Mo₂FrCl₇ (Cmmm, #65) by ML-r2SCAN+rVV10 → formation energy with spin-orbit coupling -1.45 eV/atom
Ag₆InAu₁₂ (Im-3, #204) by ML-DFT (r2SCAN) → elastic constant (C11) 159 GPa